Learned estimates of DFT results for real and hypothetical materials (not first-principles results)

TaCrC2 (R-3m) / ML-r2SCAN / fractional change in magnetic moment per fractional change in volume 1.21
Co3Cr3Se4O8 (P2/m) / ML-r2SCAN+rVV10 / fractional change in magnetic moment per fractional change in volume 0.31
RbFeAlP2O8 (P2_1/c) / ML-r2SCAN / fractional change in magnetic moment per fractional change in volume -0.02
MnLi2F4 (Pmmn) / ML-r2SCAN+U / fractional change in magnetic moment per fractional change in volume 0.00
NiPdB2O6 (R-3) / ML-r2SCAN+U / fractional change in magnetic moment per fractional change in volume 0.06
V3Zn2Ni8Ir2 (I4/m) / ML-r2SCAN / fractional change in magnetic moment per fractional change in volume 6.43
Mg2CoSc3 (P4/mmm) / ML-r2SCAN / fractional change in magnetic moment per fractional change in volume 0.93
Zr4Co4Si3PtAu4 (F-43m) / ML-r2SCAN / fractional change in magnetic moment per fractional change in volume 1.56
Co4VMg3 (I4/mmm) / ML-r2SCAN / fractional change in magnetic moment per fractional change in volume 2.48
W2NiNa2O8 (P-1) / ML-r2SCAN+U / fractional change in magnetic moment per fractional change in volume 0.00
NiCoCr3GeC (P-3c1) / ML-r2SCAN / fractional change in magnetic moment per fractional change in volume 1.89
Mg6ZnMnO8 (P4/mmm) / ML-r2SCAN+U / fractional change in magnetic moment per fractional change in volume 0.06
Cu10Ge7As7WSe11 (Pmn21) / ML-r2SCAN / fractional change in magnetic moment per fractional change in volume 1.44
Ca3Mo2O10H2 (P2_1/c) / ML-r2SCAN / fractional change in magnetic moment per fractional change in volume 0.07
Co2TiPd6 (I-4m2) / ML-r2SCAN / fractional change in magnetic moment per fractional change in volume 0.45
Mg3Co2B6Ru4 (P-4) / ML-r2SCAN / fractional change in magnetic moment per fractional change in volume 5.99
AgPtVO6 (P-31c) / ML-r2SCAN / fractional change in magnetic moment per fractional change in volume 0.86
filled skutterudite Fe4BaAs12 / ML-r2SCAN / fractional change in magnetic moment per fractional change in volume 3.68
Fe6Lu9Y2Ge18 (Cmmm) / ML-r2SCAN / fractional change in magnetic moment per fractional change in volume 1.72
ReMgPb2O6 (Fm-3m) / ML-r2SCAN / fractional change in magnetic moment per fractional change in volume 0.27
ZrCu3Ba4O9 (Pm-3n) / ML-r2SCAN / fractional change in magnetic moment per fractional change in volume 0.25
FeCo6La12 (Im-3) / ML-r2SCAN / fractional change in magnetic moment per fractional change in volume 1.83
Mn7BaSbAs4O20 (P-1) / ML-r2SCAN+U / fractional change in magnetic moment per fractional change in volume 0.05
Ru7Fe7GaV6Al12Ti7 (Pm) / ML-r2SCAN / fractional change in magnetic moment per fractional change in volume 5.18